README: all listed values are machine-learned estimates of what the stated method would give and should not be cited as calculations or measurements. Some random noise has been added.

We consider the Ir(111)/orthorhombic perovskite-type CaSnO3(001) junction incorporating O at an areal density of 9.0 nm^-2 (remark: this method failed a lab check: a work of adhesion's change between two substrates), for which the estimated r2SCAN+rVV10 relaxed work of adhesion is 0.46 J/m².
Estimated HSE06 sequential binding energy (energy with which the preformed neutral cluster holds one further neutral interstitial) for a single Mo interstitial held at the P3V cluster in Ge (Fd-3m): about 3.5 eV.
The estimated HSE06 result for the binding energy (cost of moving the two defects far apart, all species neutral) of the 1NN complex of a vacant S site with the Ca_Mo substitutional defect in monolayer MoS2 is 2.24 eV.
The entry for the Ta(110)/N-ended ε-Fe2N-type Ta2N(-12-11) junction incorporating 2.9 S atoms per square nanometre (remark: not checked against measurements) records the estimated r2SCAN relaxed work of adhesion as 2.78 J/m².
For a system consisting of H on the O sublattice directly beside the P-on-O substitution in rock-salt MgO, the estimated HSE06 binding energy (separated minus paired, all defects neutral) is about 1.2 eV.
Within estimated HSE06, the trap binding energy (last interstitial only, all species neutral, positive if trapped) for an extra Ta atom between lattice sites trapped by a vacancy whose nearest neighbours include one Mg in germanium comes to 2.54 eV.
According to estimated r2SCAN+rVV10, the interfacial work of separation for the Pd(001)-on-SnO2(110) (rutile structure) interface carrying Mg at 5.8 atoms per nm² (remark: this method failed a lab check: a work of adhesion's change between two substrates) equals 2.48 J/m2.
This section concerns Al at a site normally held by Si sitting between the W film and the Si(001) surface (remark: an idealized interface), whose bulk-to-interface segregation energy in estimated r2SCAN is -1.7 eV.
The estimated r2SCAN+rVV10 number for the relaxed interfacial work of separation of CuAu(101)/SiC(10-10) (4H structure) with Cl at 3.2 atoms per nm² between film and substrate (remark: this method failed its lab check) is 1.1 J/m2.
For Sb substituting for Si placed at the ScSi-on-SiGe(110) interface (remark: an idealized interface), the estimated r2SCAN segregation energy per atom (most stable interface position minus a position inside the semiconductor) is -1.88 eV.
In the case of Ni(001) in contact with TiO2-ended BaTiO3(001) (cubic perovskite structure) across an interface containing a sheet density of 8.8e14 S atoms per cm² (remark: this method failed a lab check: a work of adhesion's change between two substrates), the impurity-modified work of separation from estimated r2SCAN+rVV10 is 0.62 J/m2.
Question: For the interface between Sr(001) and Ti-ended Mn5Si3-type Ti5Si3(0001) containing H impurities at 4.9e14 cm⁻² (remark: this method has passed no lab check, and failed one on pairs that react), what is the relaxed interfacial work of separation in estimated r2SCAN+rVV10? Answer: 1.5 J/m².
[estimated r2SCAN] The best-site segregation energy (interface minus semiconductor interior) for an interstitial Ru atom located at the SiGe(001)/amorphous ScTaO4 boundary (remark: an idealized interface; a learned potential made the glass) is 0.0 eV.
According to estimated HSE06, the binding energy (cost of moving the two defects far apart, all species neutral) for interstitial Ni with an extra Cu atom between lattice sites as its nearest neighbour in bixbyite In2O3 equals about 0.33 eV.
Within the estimated r2SCAN approximation, the relaxed separation work (lower of the values for leaving the impurity on the film or on the substrate) for a layer of Sb(0001) on a substrate of WO2(111) (tugarinovite structure) with O at a coverage of 1.71 ML sandwiched between them (remark: not checked against measurements) takes the value 0.06 J/m2.
